Estimated by a model fitted to DFT

{"formula": "Pm-3m ScAl3(100) on I4/mmm In(101)", "xc": "ML-estimated r²SCAN+rVV10", "work of separation W_sep [J/m2]": 1.48}
{"formula": "Fm-3m TaN(100) on F-43m BP(110)", "xc": "ML-estimated r²SCAN+rVV10", "remark": "this method failed a lab check: work of separation", "work of separation W_sep [J/m2]": 2.49}
{"formula": "Ba(110)–Si-terminated La2SiO5(010) interface", "xc": "ML-estimated r²SCAN+rVV10", "remark": "this method failed a lab check: a work of adhesion's change between two substrates", "work of separation W_sep [J/m2]": 0.88}
{"formula": "PdAs2(110) (Pa-3)/Ag(100) (Fm-3m) interface", "xc": "ML-estimated r²SCAN+rVV10", "work of separation W_sep [J/m2]": 1.61}
{"formula": "I4/mmm SnF4(001) on R-3m CuGaO2(01-12)", "xc": "ML-estimated r²SCAN+rVV10", "work of separation W_sep [J/m2]": 0.47}
{"formula": "Ir3Si4(100) (Pnma)/Ni3Sn4(100) (C2/m) interface", "xc": "ML-estimated r²SCAN+rVV10", "work of separation W_sep [J/m2]": 2.85}
{"formula": "YMg(110) (Pm-3m)/GdNbO4(010) (C2/c) interface", "xc": "ML-estimated r²SCAN+rVV10", "remark": "this method failed a lab check: work of separation", "work of separation W_sep [J/m2]": 1.6}
{"formula": "PdGa(111) (P2_13)/Rh2P(111) (Fm-3m) interface", "xc": "ML-estimated r²SCAN+rVV10", "work of separation W_sep [J/m2]": 3.07}
{"formula": "Fm-3m PbS(110) on I-42d CdSnP2(110)", "xc": "ML-estimated r²SCAN+rVV10", "work of separation W_sep [J/m2]": 0.98}
{"formula": "Zr2InN(0001) (P6_3/mmc)/CaGa4O7(20-1) (C2/c) interface", "xc": "ML-estimated r²SCAN+rVV10", "remark": "this method failed a lab check: work of separation", "work of separation W_sep [J/m2]": 2.56}
{"formula": "YH2(110) (Fm-3m)/CdCN2(01-12) (R-3m) interface", "xc": "ML-estimated r²SCAN+rVV10", "remark": "this method failed a lab check: work of separation", "work of separation W_sep [J/m2]": 1.55}
{"formula": "Ca(111) on SiO2(111) (α-cristobalite structure)", "xc": "ML-estimated r²SCAN+rVV10", "remark": "this method failed a lab check: a work of adhesion's change between two substrates", "work of separation W_sep [J/m2]": 1.81}
{"formula": "Pm-3m TiTc(100) on Fm-3m GeTe(111)", "xc": "ML-estimated r²SCAN+rVV10", "remark": "this method failed a lab check: work of separation", "work of separation W_sep [J/m2]": 3.05}
{"formula": "CdSe(11-20) (P6_3mc)/ZrO2(110) (Pca2_1) interface", "xc": "ML-estimated r²SCAN+rVV10", "work of separation W_sep [J/m2]": 0.72}
{"formula": "LaSn3(100) (Pm-3m)/Mo3Ga(110) (Pm-3n) interface", "xc": "ML-estimated r²SCAN+rVV10", "work of separation W_sep [J/m2]": 3.53}
{"formula": "Cu2GeTe3(010) (Imm2)/Li2Se(111) (Fm-3m) interface", "xc": "ML-estimated r²SCAN+rVV10", "remark": "this method failed a lab check: work of separation", "work of separation W_sep [J/m2]": 0.28}